Machine-learning estimates, not calculations

## Pm-3m NdB6(111) on P-3m1 SiTe2(0001)
ML-predicted r²SCAN+rVV10 results
work of separation: 0.64 J/m²

## Zn(0001) on HfSi2(101) (C49 structure)
ML-predicted r²SCAN+rVV10 results
remark: this method has passed no lab check, and failed one on pairs that react
work of separation: 1.78 J/m²

## SrBiO3 (010) with a BaZnF4 (010) overlayer
ML-predicted r²SCAN+rVV10 results
work of separation: 0.91 J/m²

## P63/mmc Ru(10-10) on Fddd TiSi2(111)
ML-predicted r²SCAN+rVV10 results
work of separation: 4.65 J/m²

## CuSbS2 (001) with a LaRh (010) overlayer
ML-predicted r²SCAN+rVV10 results
remark: this method failed a lab check: work of separation
work of separation: 1.71 J/m²

## CaBr2 (110) with a Ni (111) overlayer
ML-predicted r²SCAN+rVV10 results
remark: this method failed a lab check: work of separation
work of separation: 0.55 J/m²

## Ta2Ni (101) with a Zr (10-10) overlayer
ML-predicted r²SCAN+rVV10 results
work of separation: 4.6 J/m²

## RuAl2 (001) with a WB2 (0001) overlayer
ML-predicted r²SCAN+rVV10 results
remark: this method failed a lab check: work of separation
work of separation: 4.58 J/m²

## rhombohedral Al2O3 (0001) with an YGe (010) overlayer
ML-predicted r²SCAN+rVV10 results
remark: this method failed a lab check: work of separation
work of separation: 1.9 J/m²

## BaCu2S2 (100) with a ZrSi2 (010) overlayer
ML-predicted r²SCAN+rVV10 results
remark: this method failed a lab check: work of separation
work of separation: 2.62 J/m²

## CaZnF4 (112) with a BaSe3 (100) overlayer
ML-predicted r²SCAN+rVV10 results
work of separation: 0.69 J/m²

## ScGe (010) with an Y2BiO2 (103) overlayer
ML-predicted r²SCAN+rVV10 results
work of separation: 1.45 J/m²

## Hf (0001) with a Nb5Si3 (101) overlayer
ML-predicted r²SCAN+rVV10 results
work of separation: 4.12 J/m²

## HfC (100) with a NiSi2 (111) overlayer
ML-predicted r²SCAN+rVV10 results
work of separation: 2.44 J/m²

## P6/mmm HfB2(10-11) on Pnma IrSi(101)
ML-predicted r²SCAN+rVV10 results
work of separation: 3.74 J/m²

## ZrRu (110) with a Ca (110) overlayer
ML-predicted r²SCAN+rVV10 results
work of separation: 2.02 J/m²

## ZnCN2 (110) with a Ta2GaC (0001) overlayer
ML-predicted r²SCAN+rVV10 results
remark: this method failed a lab check: work of separation
work of separation: 1.75 J/m²

## Ba3SnO (100) with a Sb2Te (0001) overlayer
ML-predicted r²SCAN+rVV10 results
work of separation: 1.24 J/m²

## Ta2Te3 (20-1) with a TbZn (110) overlayer
ML-predicted r²SCAN+rVV10 results
work of separation: 1.41 J/m²

## Fm-3m Au(111) on I4/mcm KN3(001)
ML-predicted r²SCAN+rVV10 results
remark: this method failed a lab check: work of separation
work of separation: 0.37 J/m²

## Cmcm BaPd(010) on Cmcm ZrSi2(021)
ML-predicted r²SCAN+rVV10 results
work of separation: 1.35 J/m²

## R-3m CuAlO2(01-12) on P63/mmc InSe(0001)
ML-predicted r²SCAN+rVV10 results
work of separation: 0.33 J/m²

## film of Ti (0001) on B-terminated TiB2 (0001) (aluminium diboride structure)
ML-predicted r²SCAN+rVV10 results
remark: this method has passed no lab check, and failed one on pairs that react
work of separation: 8.33 J/m²

## HfTe2 (0001) with an Al (111) overlayer
ML-predicted r²SCAN+rVV10 results
work of separation: 0.43 J/m²